Machine-learning estimates, not calculations

| Crystal | Space group | System | Method | Association energy (Co_i[-] + F_i[-] → (Co_i–F_i)[2-], positive means attraction) [eV] |
|---|---|---|---|---|
| monoclinic HfO2 | P21/c | interstitial Co next to interstitial F | estimated DFT-HSE06 | 0.21 |